# Neural-network predictions for real and hypothetical materials (not simulated directly)

ML-r²SCAN, quasi-harmonic to first order run on LaAl8Cr2B3C (R-3m) finished: αV/3 at 300 K (r2SCAN) = 9.1 ×10⁻⁶ K⁻¹
ML-r²SCAN, quasi-harmonic to first order run on Y3GeC (Cmcm) finished: αV/3 at 300 K (r2SCAN) = 9.1 ×10⁻⁶ K⁻¹
ML-r²SCAN run on Sr2CaAl3Ga3O12 (I4mm) finished: αV/3 at 300 K = 8.6 ×10⁻⁶ K⁻¹
ML-r²SCAN run on La12NbO20 (I23) finished: αV/3 at 300 K = 10.2 ×10⁻⁶ K⁻¹
ML-r²SCAN, quasi-harmonic to first order run on ScZrMoO6 (P42nm) finished: αV/3 at 300 K (r2SCAN) = 5.1 ×10⁻⁶ K⁻¹
ML-r²SCAN run on La3Tl3Zn4CdSe11 (P4/nmm) finished: αV/3 at 300 K = 16.1 ×10⁻⁶ K⁻¹
ML-r²SCAN+rVV10, quasi-harmonic to first order run on Ba2CdSe3 (Pnma) finished: αV/3 at 300 K (r2SCAN) = 15.1 ×10⁻⁶ K⁻¹
ML-r²SCAN, quasi-harmonic to first order run on Th3Ga2Te2 (R-3m) finished: αV/3 at 300 K (r2SCAN) = 10.0 ×10⁻⁶ K⁻¹